Estimates for ideal, clean interfaces

surrogate r2SCAN+rVV10 gives TiSi2(010) [Fddd] deposited on SrF2(110) (remark: this method failed a lab check: work of separation) a work of separation of 0.6 J m-2.
surrogate r2SCAN+rVV10 predicts that Ta5N6(0001) deposited on Ta2C(0001) has a work of separation of 2.8 J m-2.
surrogate r2SCAN+rVV10 gives Sr2NI(0001) deposited on GaAs(111)A a work of separation of 0.5 J m-2.
surrogate r2SCAN+rVV10 predicts that BaAg5(10-10) deposited on CoF2(101) (remark: this method failed a lab check: work of separation) has a work of separation of 1.1 J m-2.
surrogate r2SCAN+rVV10 gives Pm-3m TiRu(110) on P213 FeSi(100) (remark: this method failed a lab check: work of separation) a work of separation of 4.9 J m-2.
surrogate r2SCAN+rVV10 gives CrB(021) deposited on hexagonal Co(0001) a work of separation of 5.5 J m-2.
surrogate r2SCAN+rVV10 predicts that Mg3Nb6O11(11-20) deposited on InF3(10-14) has a work of separation of 2.4 J m-2.
surrogate r2SCAN+rVV10 gives ScSb(100) deposited on NbP(101) a work of separation of 1.7 J m-2.
surrogate r2SCAN+rVV10 predicts that Cmcm NiB(111) on R-3m KSmS2(10-11) (remark: this method failed a lab check: work of separation) has a work of separation of 0.8 J m-2.
surrogate r2SCAN+rVV10 predicts that BiCuS2(001) deposited on BiS2(10-1) has a work of separation of 0.6 J m-2.
surrogate r2SCAN+rVV10 gives Pnma TiSi(110) on P63/mmc Tc(10-11) a work of separation of 4.4 J m-2.
surrogate r2SCAN+rVV10 gives Co2FeSi(111) deposited on AgCuS(001) (remark: this method failed a lab check: work of separation) a work of separation of 2.7 J m-2.
surrogate r2SCAN+rVV10 gives Co2FeSi(110) deposited on AlInP2(112) [zincblende (110)] (remark: this method failed a lab check: work of separation) a work of separation of 2.3 J m-2.
surrogate r2SCAN+rVV10 gives TmTl(111) deposited on CuAu(101) a work of separation of 2.4 J m-2.
surrogate r2SCAN+rVV10 gives Fm-3m Fe3Si(110) on P4/nmm SrHCl(001) (remark: this method failed a lab check: work of separation) a work of separation of 0.4 J m-2.
surrogate r2SCAN+rVV10 predicts that Pd3Te2(010) deposited on CuAu3(100) has a work of separation of 2.4 J m-2.
surrogate r2SCAN+rVV10 gives Cr5B3(101) deposited on NiAs(10-11) a work of separation of 3.8 J m-2.
surrogate r2SCAN+rVV10 gives CuInS2(110) deposited on Rb3AuO(110) a work of separation of 0.9 J m-2.
surrogate r2SCAN+rVV10 predicts that HfGe2(010) deposited on TiS3(001) (remark: this method failed a lab check: work of separation) has a work of separation of 1.7 J m-2.
surrogate r2SCAN+rVV10 gives CaCd2As2(0001) deposited on CaPtF6(01-12) a work of separation of 0.6 J m-2.
surrogate r2SCAN+rVV10 gives Nb6C5(11-1) deposited on SrSn(010) a work of separation of 2 J m-2.
surrogate r2SCAN+rVV10 gives Fe(111) deposited on HoHg(111) a work of separation of 3.1 J m-2.
surrogate r2SCAN+rVV10 predicts that Pm-3m VRh3(100) on R3m GeTe(11-20) (remark: this method failed a lab check: work of separation) has a work of separation of 2.6 J m-2.
surrogate r2SCAN+rVV10 gives InPO4(011) deposited on Rh2O3(100) a work of separation of 1.5 J m-2.